Surrogate-model predictions for possibly hypothetical materials (not first-principles results):

1. Zr₂Ir₂BiSb in Pm: ML-r²SCAN mean electron mass 0.242 m_e
2. (012)-oriented Gd₂Te₄SO₁₄ surface in P1̄: ML-r²SCAN ionization energy 6.63 eV
3. In₃Te in I4/mmm: ML-r²SCAN+rVV10 plasma frequency 5.54 eV
4. ZrAgB₄ in P6/mmm: ML-r²SCAN phonon-limited resistivity at 300 K 14.9 μΩ cm
5. Ge₇₆Fe₁₅B₉ glass: ML-r²SCAN (remark: a learned potential made the glass) density 5.67 g/cm³
6. TaSb3O8 in P1, neutral O vacancy, O-rich: ML-r²SCAN defect formation energy 2.77 eV
7. AuIn2 on Si(110), with segregated Pt: ML-r²SCAN with HSE06 band edges (remark: this method failed a lab check) electron barrier 0.71 eV
8. Mn3Si2GeTe9 in C2: ML-r²SCAN+rVV10 bulk modulus 27.6 GPa
9. double-layer CoCl₂: ML-r²SCAN+rVV10 (remark: this method failed a lab check) work of separation 0.207 J/m²
10. Ti8ZnInC6 in P-31m, (0001) surface: an ML model of the study of adsorption in HSE06 (starting from r²SCAN's structures) adsorption energy of N by HSE06 -2.63 eV
11. NiAl (110) [Pm3̄m] deposited on Si₂N₂O (100) [Cmc2₁]: ML-r²SCAN+rVV10 with HSE06 band edges (remark: this method failed a lab check) electron barrier 3.89 eV
12. Mg2ZnN2 in Ibam: ML-r²SCAN predicted band gap 1.40 eV